Estimates for ideal, clean interfaces

Cu3Ge(001)/ZrSiSe(001) was studied in ML-r2SCAN+rVV10, where its W_sep equals 0.75 J/m².
Within ML-r2SCAN+rVV10, LaH2(111)/Pb(111) is found to have a W_sep of 1.1 J/m².
PdCu3(110)/CuRhO2(11-20) was studied in ML-r2SCAN+rVV10 (remark: this method failed a lab check: work of separation), where its W_sep equals 2.17 J/m².
Within ML-r2SCAN+rVV10, a Cu(111)/TaN(10−10) (tungsten carbide type) stack (remark: this method has passed no lab check, and failed one on pairs that react) is found to have a W_sep of 1.94 J/m².